About these data: all values are estimated by a machine-learned model of the named method and are neither calculated nor measured. Some random noise has been added.

If ML-HSE06 is used for a complex of an interstitial Al atom and B substituting for Si at nearest-neighbour separation in silicon, the resulting pair binding energy (energy of the isolated neutral defects minus that of the neutral pair) is about 1.8 eV.
For a complex of a single F interstitial and an extra Ru atom between lattice sites at nearest-neighbour separation in silicon, the neutral binding energy (referenced to the two isolated neutral defects, positive if pairing is favoured) at the ML-HSE06 level of theory is 0.7 eV.
The short answer is that the ML-HSE06 total vacancy-dopant binding energy for a vacancy decorated with one S and two Te on adjacent substitutional sites in silicon (remark: all defects neutral) is about 8.3 eV.
Method: ML-HSE06; property: binding energy (drop in energy from two distant neutral defects to one neutral pair); structure: an extra Al atom between lattice sites and the S-on-Si substitution on neighbouring sites in SiGe; value: 2.41 eV.
At the ML-HSE06 level, the pair stabilization energy (energy saved by combining two neutral defects into a neutral complex) for one Fe atom in place of a host Si atom and a substitutional Sr atom in adjacent positions in the silicon lattice is 1.6 eV.
Q: What is the ML-HSE06 defect-pair binding energy (all species neutral, positive for attraction) for a defect pair in SiGe (F-43m) with interstitial Ta next to interstitial Ta? A: 1.0 eV.
The ML-HSE06 data give the association energy (energy released on pairing, with all species neutral) for the first-neighbour pair formed by a single F interstitial and vanadium at a site normally held by Ge in Ge (Fd-3m) as about 2.2 eV.
[ML-HSE06] The association energy (energy released on pairing, with all species neutral) for B occupying one Ge site with Cu substituting for Ge as its nearest neighbour in SiGe, ordered as zinc blende (the real alloy is random) is 0.4 eV.
Estimated neutral-pair binding energy for W occupying one Ge site directly beside a single F atom replacing Ge in germanium (ML-HSE06): about 2.4 eV.
Modelling the Ni_i defect trapped by a cluster of three P substituted next to a vacancy in Si (Fd-3m) with ML-HSE06, one finds that the capture energy (drop in energy on adding one neutral interstitial to the neutral cluster) is about 3.4 eV.
Note on interstitial Mo bound to a vacancy with three In on neighbouring lattice sites in germanium: interstitial trapping energy (energy before capture minus energy after, neutral charge states throughout) with ML-HSE06 is 2.10 eV.
Checked the ML-HSE06 pairwise binding energy for substitutional Bi on the Si site with Ti substituting for Si as its nearest neighbour in Si (Fd-3m) (remark: all defects neutral) and got about 1.1 eV.
The ML-HSE06 number for the complex binding energy (sum of the two neutral formation energies minus that of the neutral pair) of a single O atom replacing Si adjacent to the Ag_Si substitutional defect in SiGe (F-43m) is 1.3 eV.
ML-HSE06 binding energy (drop in energy from two distant neutral defects to one neutral pair) for W on the Si sublattice adjacent to the F interstitial in SiGe, ordered as zinc blende (the real alloy is random): about 1.9 eV.
We consider the Mn-on-Si substitution immediately neighbouring substitutional Ba on the Ge site in SiGe, ordered as zinc blende (the real alloy is random), for which the ML-HSE06 pair stabilization energy (energy saved by combining two neutral defects into a neutral complex) is 1.8 eV.
The ML-HSE06 prediction for the interstitial binding energy (relative to the existing neutral cluster and a distant neutral interstitial, positive if bound) of the Au interstitial trapped by a monovacancy with three Se substituted in its first shell in germanium is 3.04 eV.
Based on ML-HSE06, the binding energy for the Zr interstitial and one F atom in an interstitial position in adjacent positions in the SiGe (F-43m) lattice (remark: all defects neutral) is estimated at about 1.4 eV.
Estimated pair binding energy (neutral charge states, negative if unbound) for Al substituting for Si and an interstitial Zn atom side by side in Si (Fd-3m) (ML-HSE06): 1.85 eV.
